Surrogate-model predictions

{"compound": "3C-CSi", "system": "diffusion of Si-site Bi via Si vacancies, +3 charge state", "method": "surrogate DFT (r2SCAN)", "migration barrier [eV]": 6.88}
{"compound": "monoclinic HfO2", "system": "diffusion of O-site N via O vacancies, -1 charge state", "method": "ML-DFT (r2SCAN)", "migration barrier [eV]": 3.06}
{"compound": "monoclinic O2Zr", "system": "interstitial Re diffusion, +1 charge state", "method": "ML-estimated hybrid DFT (HSE06)", "migration barrier [eV]": 3.16}